compound	theory	mass density [g cm⁻³]
(SiO2)0.802(Al2O3)0.07(MgO)0.128 glass	an ML model of a learned potential	2.31
Ge26As41Te28S5 glass (at.%)	an ML model of a learned potential	4.92
(SiO2)0.66(TiO2)0.34 glass	an ML model of a learned potential	2.61
amorphous Sb89Ta11 oxynitride with 5% N	an ML model of a learned potential	5.06
amorphous Si46Al44Ta10 oxynitride with 18% N	an ML model of a learned potential	3.29
(SiO2)0.712(SrO)0.241(Al2O3)0.031(Ta2O5)0.016 glass	an ML model of a learned potential	3.00
Ge5Si31Se64 glass (at.%)	an ML model of a learned potential	3.14
amorphous As23Ge23Se45Te9	an ML model of a learned potential	4.40
Ga11As33Sb14Se42 glass (at.%)	an ML model of a learned potential	4.81
amorphous Se70Sc30 oxide	an ML model of a learned potential	3.64
Ga9Ge8Te57S26 glass (at.%)	an ML model of a learned potential	4.81
amorphous Ta83Ti9Al8 oxynitride with 33% N	an ML model of a learned potential	6.09
(Al2O3)0.451(Ta2O5)0.319(SiO2)0.23 glass	an ML model of a learned potential	4.69
As79Sb21 glass (at.%)	an ML model of a learned potential	5.10
(Al2O3)0.331(SiO2)0.46(Ta2O5)0.108(TiO2)0.101 glass	an ML model of a learned potential	3.41
Si0.73Al0.27O1.599N0.178 glass	an ML model of a learned potential	2.42
Si20Sb18Se44S18 glass (at.%)	an ML model of a learned potential	3.57
Ga0.81Sr0.19O0.887N0.345 glass	an ML model of a learned potential	4.35
amorphous Si82Re18 oxide	an ML model of a learned potential	2.77
Si0.96Sc0.04O1.752N0.152 glass	an ML model of a learned potential	2.32
Ge0.67Al0.28Ti0.05O1.495N0.243 glass	an ML model of a learned potential	3.50
Si0.83Ti0.17O1.381N0.413 glass	an ML model of a learned potential	2.61
Si0.65Al0.21Y0.14O1.666N0.106 glass	an ML model of a learned potential	2.79
Ge6Sb9S85 glass (at.%)	an ML model of a learned potential	2.51